The numbers that follow are not calculations or measurements: all are machine-learned estimates of what the specified method would give. Some random noise has been added.

According to ML-predicted r2SCAN, the segregation energy (minimum dopant energy over interface sites minus its energy within the semiconductor) for In on a host lattice site located at the Si(001)/ScNiSi boundary (remark: an idealized interface) equals -1.0 eV.
The ML-predicted HSE06 value of the defect-defect binding energy for a single As atom replacing N with Cl substituting for N as its nearest neighbour in GaN (remark: all defects neutral) is about 0.70 eV.
System: the Zn(0001)/NbB(111) (CrB structure) interface after the addition of 6.1e14 O atoms per square centimetre (remark: not checked against measurements); functional: ML-predicted r2SCAN; work of separation after relaxation: about 0.8 J/m².
With the ML-predicted HSE06 functional, the pairwise binding energy for the nearest-neighbour configuration of Mn at an interstitial site and an extra Ag atom between lattice sites in Ge (Fd-3m) (remark: all defects neutral) works out to 0.7 eV.
ML-predicted HSE06 predicts the total binding energy (energy released on assembling the neutral cluster from isolated neutral defects) for a monovacancy with one P and one Zn substituted in its first shell in Si to be 3.5 eV.
Entry for a complex of In on the Zn sublattice and a single Sc interstitial at nearest-neighbour separation in ZnO: ML-predicted HSE06 binding energy (energy released when two neutral defects form a neutral pair) = 0.3 eV.
